These calculated values have been blurred a little, so none is exact

polar orthorhombic HfO2, Sr on Hf's site next to Ti on Hf's site by approximate HSE06 (remark: the host may rearrange around Sr_Hf–Ti_Hf(0)) -> neutral binding energy 0.69 eV
wurtzite GaN, nearest-neighbor pair of substitutional Cd on the Ga sublattice and substitutional B on the Ga sublattice by approximate HSE06 -> binding energy (positive if they attract) (Fermi level at the valence band's top) 0.35 eV
4H-SiC, B in place of one C atom paired with a C interstitial by approximate HSE06 (remark: B_C–C_i(+2) has rearranged away from the named sites) -> binding energy (positive if they attract) (B_C(0) + C_i(+2) → B_C–C_i(+2)) 4.59 eV
HfZrO4 in Pc, C on the O sublattice immediately neighbouring Ga on the Hf sublattice, an ordered alloy by approximate HSE06 (remark: the host may rearrange around C_O–Ga_Hf(+5); C_O–Ga_Hf(+5) may not be converged; the host may rearrange around C_O(+6); C_O(+6) may not be converged) -> association energy for C_O(+6) + Ga_Hf(-1) → C_O–Ga_Hf(+5) 2.39 eV